Estimated by a model fitted to DFT

ML-predicted HSE06 predicts that a complex of Be at a site normally held by Hf and a vacancy on the Hf sublattice at nearest-neighbour separation in monoclinic HfO2 has a complex binding energy for total charge -2 of 1.1 eV. surrogate r2SCAN predicts that Ru migration by the interstitial mechanism in SiC in P63mc (4H, charge +3) has a kinetic barrier to long-range diffusion of 2.91 eV. ML-HSE06 predicts that a complex of Cd substituting for Ge and an extra, interstitial Cl atom in quartz-type GeO2 (remark: shallow levels aren't counted) has an energy of the -1/-3 transition above the valence band top of 5.03 eV. estimated HSE06 gives La on the Hf sublattice as a nearest neighbour of substitutional Al on the Hf site in hafnon, HfSiO4 a stabilization energy of the pair in Al_Hf(0) + La_Hf(+1) → Al_Hf–La_Hf(+1) of 0.85 eV. ML-estimated HSE06 gives Cl on F's site next to interstitial F in CaF2 in Fm-3m a pair binding energy at total charge +3 of 1.4 eV. ML-estimated HSE06 predicts that Al on Mg's site next to Te on O's site in rock-salt MgO has an energy released by the reaction Al_Mg(+1) + Te_O(+1) → Al_Mg–Te_O(+2) of -0.05 eV. ML-estimated HSE06 predicts that a nearest-neighbor pair of interstitial As and substitutional Y on the B sublattice in cubic BAs (remark: shallow levels aren't counted) has a +1/0 charge-state transition energy above the VBM of 0.74 eV. surrogate HSE06 gives a complex of In on the Ge site and Si substituting for Ge in germanium a binding energy (positive if they attract) (between neutral defects) of 0 eV. estimated HSE06 predicts that the Ge_Al-Na_Al pair in wurtzite AlN has a pair binding energy for a Fermi level at the valence band's top of -0.11 eV. ML-predicted HSE06 gives a Sn atom occupying an Al site next to a vacant Al site in α-Al2O3 in R-3c a pair binding energy (Sn_Al(+1) + v_Al(0) → Sn_Al–v_Al(+1)) of 0.79 eV. ML-predicted HSE06 gives the nearest-neighbour pair of Cr at an interstitial site and a single Te atom replacing S in zinc-blende ZnS (remark: shallow levels aren't counted) a transition level above valence band (+1/0) of 2.2 eV. ML-HSE06 predicts that P substituting for Se next to a vacant Se site in zinc-blende ZnSe in F-43m (remark: shallow levels aren't counted) has a thermodynamic charge transition level (+1/-1) from the valence band of 1.69 eV. ML-estimated HSE06 predicts that a nearest-neighbor pair of Sr substituting for Ga and N replacing an O atom in β-Ga2O3 has a neutral binding energy of 1.07 eV. ML-predicted HSE06 gives N on O's site next to interstitial Na in InGaZnO4 in P2/m (an ordered alloy) a binding energy for N_O(0) + Na_i(+1) → N_O–Na_i(+1) of -0.04 eV. estimated HSE06 gives In on Zr's site next to Mn on Hf's site in HfZrO4 in Pc (an ordered alloy) (remark: shallow levels aren't counted) a E(-2/-3) − E_VBM of 3.02 eV. surrogate HSE06 gives the V_Si-C_i pair in SiGe, ordered as zinc blende (the real alloy is random) a fixed-charge binding energy for v_Si(0) + C_i(+1) → v_Si–C_i(+1) of 2.42 eV.